Estimates for ideal, clean interfaces

[surrogate r2SCAN+rVV10] LaBi(100) [Fm-3m]/BaAg5(11-21) [P6/mmm]: work of separation = 1.1 J/m²